Output of a DFT surrogate for known or invented materials

* Sr2Pd4Ga3Si (P-4m2): ML-r2SCAN meta-GGA rigidity modulus 22.2 GPa
* Ni<sub>2</sub>Sr<sub>3</sub>O<sub>7</sub>(51-2) slab (Cm, No. 8), from the bulk band edges: ML-r2SCAN meta-GGA ionization energy 5.10 eV